To the reader: each result here is what a machine-learned model estimates the named functional would give, not a calculation or measurement. Some random noise has been added.

Evaluating the solute segregation energy (energy with the dopant at its preferred interface site less that with it in the semiconductor) for a single Cl interstitial at the interface that Ge(111) forms with BaSi (remark: an idealized interface) with estimated r²SCAN gives -5.2 eV.
[estimated r²SCAN] The solute segregation energy (energy with the dopant at its preferred interface site less that with it in the semiconductor) for an extra Sc atom between lattice sites at the interface that Si(001) forms with Ba (remark: an idealized interface) is -0.5 eV.
For an extra Ag atom between lattice sites at the interface of Pt on Si(111) (remark: an idealized interface), estimated r²SCAN gives the best-site segregation energy (interface minus semiconductor interior) as -3.2 eV.
The estimated r²SCAN result for the best-site segregation energy (interface minus semiconductor interior) of Al on a host lattice site where YPt2 meets Si(110) (remark: an idealized interface) is -1.65 eV.
Estimated segregation energy (best interface site versus semiconductor bulk, negative values favour pile-up) for Ga on the Si sublattice at the junction of amorphous Sn0.6Zn0.4O1.6 and Si(001) (remark: an idealized interface; a learned potential made the glass) (estimated r²SCAN): -0.62 eV.
Question: For the Pt5Ga3/Si(001) interface with a single In atom replacing Si (remark: an idealized interface), what is the interface segregation energy (referenced to the dopant inside the semiconductor, negative if the best interface site attracts it) in estimated r²SCAN? Answer: about -1.5 eV.
This section concerns P on the Si sublattice at the interface of TaB on Si(110) (remark: an idealized interface), whose segregation energy per atom (most stable interface position minus a position inside the semiconductor) in estimated r²SCAN is -1.5 eV.
The estimated r²SCAN data give the minimum segregation energy (interface minus semiconductor interior, at the most favourable site) for the ZrGe2/Ge(111) interface with a single Si atom replacing Ge (remark: an idealized interface) as -0.43 eV.
For a system consisting of P on the Si sublattice located at the Si(111)/Mo3Ge boundary (remark: an idealized interface), the estimated r²SCAN segregation energy (final minus initial energy as the dopant leaves the semiconductor interior for the best interface site) is -1.0 eV.
Based on estimated r²SCAN, the minimum segregation energy (interface minus semiconductor interior, at the most favourable site) for Te on a host lattice site at the interface between ZrGe and Si(111) (remark: an idealized interface) is estimated at about -1.58 eV.
At the estimated r²SCAN level, the bulk-to-interface segregation energy for the Pt interstitial at the buried interface of amorphous AlO1.29N0.14-covered Si(001) (remark: an idealized interface; a learned potential made the glass) is about -0.87 eV.
The estimated r²SCAN functional places the segregation energy for the Pd interstitial at an interface site in the ScB12 (relaxed from COD 1511397)/Si(001) stack (remark: an idealized interface) at -2.12 eV.
